Learned estimates of DFT results (not first-principles results).

cubic AlAs(110) deposited on cubic VRh3(111) | ML-r2SCAN+rVV10 (remark: this method failed a lab check) | ideal work of separation (W_sep) 2.98 J m-2
hexagonal InN(11-20) deposited on trigonal SiO2(10-10) | ML-r2SCAN+rVV10 (remark: this method failed a lab check) | ideal work of separation (W_sep) 2.52 J m-2
hexagonal MoP(10-11) deposited on monoclinic NdB3O6(10-1) | ML-r2SCAN+rVV10 (remark: this method failed a lab check) | ideal work of separation (W_sep) 0.83 J m-2
I41/amd MoB(001) on I4/mcm Ba3TiS5(001) | ML-r2SCAN+rVV10 (remark: this method failed a lab check) | ideal work of separation (W_sep) 0.93 J m-2